A fitted model's guesses for known or invented materials (not calculations):

[ML-DFT-HSE06] a-SiSe (atomic ratio Si:Se = 22:78) (remark: a learned potential made the glass): predicted gap without tail states = 2.64 eV
[ML-DD-RSH-CAM with spin-orbit coupling] BeBr6Pt [P-1, #2]: predicted band gap = 3.19 eV
[ML-DFT-r2SCAN] Ag2BeGeS4 [P-42m, #111], (001)-oriented surface: ionization energy = 4.73 eV
[ML-r2SCAN+rVV10] a-WGeSe (atomic ratio W:Ge:Se = 18:29:53) (remark: a learned potential made the glass): density = 5.94 g/cm³
[ML-DFT-r2SCAN] Ag3BeCa2F12Li3 [P-4m2, #115]: electronic permittivity = 2.43
[ML-r2SCAN+rVV10 with HSE06 band edges] W(111) [Pm-3n] on Sr2Ge(100) [Pnma] (remark: this method failed a lab check): electron barrier = 0.08 eV
[ML-DFT-r2SCAN] Ag2In2MgPd2Zr [P-4m2, #115]: predicted band gap = 0.00 eV
[ML-DFT-r2SCAN] BeNNa [I41/acd, #142], (110)-oriented surface: ionization energy = 2.58 eV
[ML-DFT-r2SCAN] Mn2Ga5 [P4/mbm], Ga and Mn on each other's sites, charge: 0: energy to exchange two nearby atoms = 1.55 eV
[ML-DFT-r2SCAN] VH2 on a diamond(100) substrate: interface energy = 3.39 J/m²
[ML-DFT-r2SCAN] Ba4GaO [P21/m]: formation energy = -1.04 eV per atom
[ML-r2SCAN with HSE06 band edges] Rh2Sb on Cd2SeTe(001) (remark: this method failed a lab check): electron barrier = 0.17 eV
[ML-DFT-r2SCAN] B2CaTi2 [Fddd, #70]: phonon-limited resistivity at 300 K = 57 μΩ cm
[ML-DFT-r2SCAN] LaY2AlC [P63mc]: predicted band gap = 0.00 eV
[an ML model of a dielectric-dependent hybrid + spin-orbit coupling] KTaO3/Ba0.5Sr0.5Sn0.25Ti0.75O3 interface, strained to SrTiO3 (001) (remark: this method failed a lab check): hole barrier from the first layer into the second = -0.29 eV
[ML-r2SCAN+rVV10 with HSE06 band edges] Ca2N contact to single-layer PdS2 (remark: this method failed a lab check): electron barrier = 0.69 eV
[ML-r2SCAN+rVV10] a-Al–Sr–O (28.7 at.% Al, 14.1 at.% Sr and 57.2 at.% O) (remark: a learned potential made the glass): density = 3.52 g/cm³
[ML-DFT-r2SCAN] La5AuZn4 [P4/mmm], (100) surface: work function = 3.46 eV
[ML-r2SCAN with HSE06 band edges] ScNiSi on SiGe(110) (remark: this method failed a lab check): electron barrier = 0.53 eV
[ML-DFT-r2SCAN] Al3BC3 [R3c]: predicted band gap = 1.89 eV
[ML-r2SCAN+rVV10] Gd2ZrGePbS7 [I4mm]: bulk modulus = 62 GPa
[ML-DFT-r2SCAN] LiS4ScZn2 [P-1, #2]: static dielectric constant = 13.3
[ML-r2SCAN+U] TiV2O4 [Imma], (011) surface, from the bulk band edges: ionization energy = 3.02 eV
[ML-r2SCAN+rVV10 with HSE06 band edges] Mo3Ga(111) [Pm-3n] on K2O(111) [Fm-3m] (remark: this method failed a lab check): electron barrier = 0.56 eV